Estimated by a model fitted to DFT

Nb2Se(001) on top of NaRhO2(10-14) by ML-estimated r2SCAN+rVV10 (remark: this method failed a lab check: work of separation) → interfacial work of separation 1.39 J m⁻²
BaNb4O6(001) on top of Ca4Sb2O(001) by ML-estimated r2SCAN+rVV10 (remark: this method failed a lab check: work of separation) → interfacial work of separation 0.93 J m⁻²